Compound  Symmetry  Case  Method  Result
(201)-oriented SrCaPF surface  P4/nmm, tetragonal  -  an ML model of the study of adsorption in HSE06 (starting from r2SCAN's structures)  HSE06 adsorption energy of OH -0.55 eV
Pr3GaTe2  C2/m  (101) surface  ML-RPBE  E_ads(H) from RPBE -0.34 eV
(20-1)-oriented B3Pd4 surface  C2/m, monoclinic  -  an ML model of the study of adsorption in HSE06+D4 (starting from r2SCAN's structures)  E_ads(H) from HSE06+D4 -0.49 eV
CaRh6Sn4  P-6m2  (10-10) surface  an ML model of the study of adsorption in HSE06 (starting from r2SCAN's structures)  HSE06 adsorption energy of NH3 -1.04 eV
(010)-oriented SrAg surface  Cmcm, orthorhombic  -  ML-RPBE  E_ads(C) from RPBE 3.54 eV
(0001)-oriented HgTi3O2 surface  P6_3/mmc, hexagonal  -  ML-RPBE  E_ads(H) from RPBE -0.96 eV
Rb2Na2CeO4  C2/m  (11-1) surface  ML-r2SCAN  energy of adsorption of NH2 (r²SCAN meta-GGA) 0.30 eV
(110)-oriented AgSrMgSiS4 surface  I-4, tetragonal  -  ML-RPBE  *COOH adsorption energy ΔE from RPBE -0.59 eV